{"formula": "orthorhombic Cu2CdGeSe2S2", "sg": "Fmm2", "case": "Cu vacancy (V_{Cu})", "xc": "ML-r2SCAN with HSE06 band edges", "remark": "further charges may be stable", "acceptor ionization energy (0/-1) [eV]": 0.03}
{"formula": "trigonal Mo2SeS3", "sg": "P3m1", "case": "S vacancy (V_{S})", "xc": "ML-r2SCAN+rVV10 with HSE06 band edges", "remark": "further charges may be stable", "acceptor ionization energy (0/-1) [eV]": 0.83}